Learned estimates of DFT results for known or invented materials (not calculations)

ML-r2SCAN gives the (C_Nb + Nb_C) defect complex in Nb8C in C2/m, no. 12 (charge: 0) an energy to exchange two nearby atoms of 5.90 eV.
an ML model of a dielectric-dependent hybrid + SOC gives SrZr0.75Ti0.25O3/KNbO3 on PrScO3(001) (remark: this method failed a lab check) a hole barrier from the first layer into the second of -0.44 eV.
ML-r²SCAN+rVV10 with HSE06 band edges gives P63/mmc Zr(0001) on F-43m GaSb(110), fit 4 (remark: this method failed a lab check) an electron barrier of 0.38 eV.
ML-r²SCAN+U predicts that Sr6TlFe3Mo2Rh2O20 in R-3 has a hole mass of 2.64 m_e.